Properties predicted by machine learning for materials that may not exist

Within ML-r2SCAN meta-GGA, a-Zn0.39In0.34Si0.27O1.44 (remark: a learned potential made the glass) is found to have a static dielectric constant of 11.3. a-Sn0.47Ga0.33Zn0.11Hf0.09O1.725 was studied in ML-r2SCAN meta-GGA (remark: a learned potential made the glass), where its static dielectric constant equals 14.2. Within ML-r2SCAN meta-GGA, a-Sn0.36Ge0.33Zn0.17Ga0.14O1.76 (remark: a learned potential made the glass) is found to have a static dielectric constant of 11.9. Within ML-r2SCAN meta-GGA, a-Al0.96Hf0.04O1.52 (remark: a learned potential made the glass) is found to have a static dielectric constant of 9.0. Within ML-r2SCAN meta-GGA, amorphous Si71Ti29 oxynitride with 25% N (remark: a learned potential made the glass) is found to have a static dielectric constant of 8.3. a-Si0.68Ca0.24Ba0.08OxNy (N/(N+O) = 0.46) was studied in ML-r2SCAN meta-GGA (remark: a learned potential made the glass), where its static dielectric constant equals 9.6. a-Zr0.35Hf0.33Zn0.32OxNy (N/(N+O) = 0.1) was studied in ML-r2SCAN meta-GGA (remark: a learned potential made the glass), where its static dielectric constant equals 21.0. Within ML-r2SCAN meta-GGA, a-B0.67Si0.33O1.665 (remark: a learned potential made the glass) is found to have a static dielectric constant of 3.64. Within ML-r2SCAN meta-GGA, a-Ti0.78La0.13Si0.09O1.935 (remark: a learned potential made the glass) is found to have a static dielectric constant of 26.3. a-As15Se70Zr15 was studied in ML-r2SCAN meta-GGA (remark: a learned potential made the glass), where its static dielectric constant equals 13.3. amorphous B83Hf17 oxide was studied in ML-r2SCAN meta-GGA (remark: a learned potential made the glass), where its static dielectric constant equals 5.49. Within ML-r2SCAN meta-GGA, amorphous Si62Al16Ba15P7 oxide (remark: a learned potential made the glass) is found to have a static dielectric constant of 6.05. a-La0.52W0.48O2.22 was studied in ML-r2SCAN meta-GGA (remark: a learned potential made the glass), where its static dielectric constant equals 15.8. Within ML-r2SCAN meta-GGA, amorphous Zr37Sn36In27 oxide (remark: a learned potential made the glass) is found to have a static dielectric constant of 17.6. amorphous Si37Ca25Al19B19 oxide was studied in ML-r2SCAN meta-GGA (remark: a learned potential made the glass), where its static dielectric constant equals 6.75. Within ML-r2SCAN meta-GGA, a-Si0.56Al0.29Ti0.15O1.855 (remark: a learned potential made the glass) is found to have a static dielectric constant of 5.94. Within ML-r2SCAN meta-GGA, amorphous Zr51Hf26Mg23 oxide (remark: a learned potential made the glass) is found to have a static dielectric constant of 20.4. Within ML-r2SCAN meta-GGA, amorphous Sn81Al19 oxide (remark: a learned potential made the glass) is found to have a static dielectric constant of 13.8. Within ML-r2SCAN meta-GGA, a-Te0.45Bi0.23Ge0.19Ta0.13O1.95 (remark: a learned potential made the glass) is found to have a static dielectric constant of 19.8. Within ML-r2SCAN meta-GGA, a-Sc0.57Hf0.43O1.715 (remark: a learned potential made the glass) is found to have a static dielectric constant of 20.1. Within ML-r2SCAN meta-GGA, a-Al0.51Si0.33P0.16O1.825 (remark: a learned potential made the glass) is found to have a static dielectric constant of 5.37. a-Si0.55Al0.33B0.12OxNy (N/(N+O) = 0.42) was studied in ML-r2SCAN meta-GGA (remark: a learned potential made the glass), where its static dielectric constant equals 6.96. Within ML-r2SCAN meta-GGA, a-Sn0.82Al0.18O1.91 (remark: a learned potential made the glass) is found to have a static dielectric constant of 13.8. Within ML-r2SCAN meta-GGA, amorphous Zr30H70 at 2.073 g/cm³ (remark: a learned potential made the glass) is found to have a static dielectric constant of 17.1. Within ML-r2SCAN meta-GGA, a-P0.53Zn0.47O1.795 (remark: a learned potential made the glass) is found to have a static dielectric constant of 7.19. a-P0.54La0.46O2.04 was studied in ML-r2SCAN meta-GGA (remark: a learned potential made the glass), where its static dielectric constant equals 12.3. Within ML-r2SCAN meta-GGA, a-In0.46Na0.31Zn0.23O1.075 (remark: a learned potential made the glass) is found to have a static dielectric constant of 12.7. a-Si0.68Al0.13Ba0.12Zr0.07O1.815 was studied in ML-r2SCAN meta-GGA (remark: a learned potential made the glass), where its static dielectric constant equals 6.37. Within ML-r2SCAN meta-GGA, a-Y0.61Al0.39OxNy (N/(N+O) = 0.56) (remark: a learned potential made the glass) is found to have a static dielectric constant of 17.6. Within ML-r2SCAN meta-GGA, a-Si0.65Sr0.21B0.14OxNy (N/(N+O) = 0.49) (remark: a learned potential made the glass) is found to have a static dielectric constant of 8.1. a-H25N20Ta55 (density 1.956 g/cm³) was studied in ML-r2SCAN meta-GGA (remark: a learned potential made the glass), where its static dielectric constant equals 16.5. a-Ge38S22Si12Te28 was studied in ML-r2SCAN meta-GGA (remark: a learned potential made the glass), where its static dielectric constant equals 18.0.